Li11Ti6O18 (space group #11) was studied in ML-r2SCAN meta-GGA, where its density of states at the Fermi level equals 0.14 per eV per atom.
Within ML-r2SCAN meta-GGA, La4Nb2Cu9Ru10Au3 (space group P4/mmm) is found to have a density of states at the Fermi level of 0.52 per eV per atom.
ScRh2 (space group Pnma) was studied in ML-r2SCAN meta-GGA, where its density of states at the Fermi level equals 0.55 per eV per atom.
Ga8SiSb3Te4 (space group #166) was studied in ML-r²SCAN+rVV10, where its density of states at the Fermi level equals 0.27 per eV per atom.